Surrogate-model predictions

compound & symmetry & system & theory & remark & result \\
\hline
θ-Al2O3 & - & substitutional Ta on the Al sublattice next to a vacancy on the Al site & ML-estimated HSE06 & shallow levels aren't counted & ε(-2/-3) − E_V 6.35 eV \\
BeO & - & interstitially diffusing C in the +4 charge state, wurtzite & surrogate r2SCAN & - & rate-limiting migration barrier 2.74 eV \\
beta-Ga2O3 & C2/m & N on the O sublattice as a nearest neighbour of the N interstitial & ML-predicted HSE06 & - & energy gain upon N_O(+1) + N_i(+2) → N_O–N_i(+3) 0.75 eV \\
hexagonal GaN & - & complex of P in place of one N atom and Sr in place of one Ga atom & estimated HSE06 & shallow levels aren't counted & +4/+1 ionization level above the VBM 0.48 eV \\
Hf0.5Zr0.5O2 in hafnia's polar orthorhombic form, with Hf and Zr in alternate (001) planes & - & nearest-neighbor pair of La substituting for Hf and Be on the Zr site & surrogate HSE06 & shallow levels aren't counted & 0/-1 ionization level above the VBM 1.05 eV \\
zincite (ZnO) & - & extra, interstitial N atom beside Cl in place of one O atom & estimated HSE06 & shallow levels aren't counted & depth of the +2/+1 level below the CBM 2.11 eV \\
α-quartz SiO2 & - & interstitial Be next to interstitial Cu & ML-HSE06 & - & pair binding energy at total charge -1 0.76 eV \\
monoclinic ZrO2 & - & complex of strontium substituting for zirconium and a Co_i interstitial & ML-estimated HSE06 & - & complex binding energy, Sr_Zr(-2) + Co_i(+1) → Sr_Zr–Co_i(-1) 0.72 eV \\
rutile SnO2 & P42/mnm & V_Sn defect with Sr occupying one Sn site as its nearest neighbour & ML-estimated HSE06 & shallow levels aren't counted & -1/-2 charge-state transition energy above the VBM 1.77 eV \\
orthorhombic Si2N2O & - & Sb in place of one Si atom paired with a H interstitial & surrogate HSE06 & - & binding energy (positive if they attract) (Sb_Si(+1) + H_i(+1) → Sb_Si–H_i(+2)) -0.65 eV \\
rock-salt MgO & - & Na atom occupying a Mg site next to a Ni atom at an interstitial site & surrogate HSE06 & - & energy released by the reaction Na_Mg(-1) + Ni_i(+1) → Na_Mg–Ni_i(0) 0.66 eV \\
zinc-blende InP & - & Zn on In's site next to interstitial Fe & ML-estimated HSE06 & - & complex binding energy for total charge +1 0.96 eV \\
GeO2 & P42/mnm & B atom at an interstitial site [-1], rutile & estimated r2SCAN & - & kinetic barrier to long-range diffusion 1.8 eV \\
Si & Fd-3m & Au migration by the vacancy mechanism, diamond-cubic, on Si's site, paired with a vacancy of Si, charge +1 & ML-HSE06 & - & migration barrier 1.35 eV \\
CuAu-I ordered InGaAs2 & P-4m2 & Nb in place of one In atom next to Zr at a Ga site, an ordered alloy & ML-predicted HSE06 & shallow levels aren't counted & +3/+1 charge-state transition energy above the VBM 0.02 eV \\
cubic Y2O3 & Ia-3 & nearest-neighbour configuration of Fe at a site normally held by Y and the K_i defect & ML-estimated HSE06 & - & energy released by the reaction Fe_Y(-2) + K_i(+1) → Fe_Y–K_i(-1) 1.21 eV \\